Rough figures, taken from calculations and perturbed at random

| crystal | space group | system | functional | remark | result |
|---|---|---|---|---|---|
| hafnium oxide | No. 29 | Al_Hf-Sc_Hf associate | approximate HSE06 | the host may rearrange around Al_Hf–Sc_Hf(0) | binding energy (positive if they attract) (Al_Hf(0) + Sc_Hf(0) → Al_Hf–Sc_Hf(0)) 1.29 eV |
| theta-alumina | No. 12 | N_O-Si_Al associate | approximate HSE06 | - | binding energy (positive if they attract) (N_O(0) + Si_Al(+1) → N_O–Si_Al(+1)) 0.2 eV |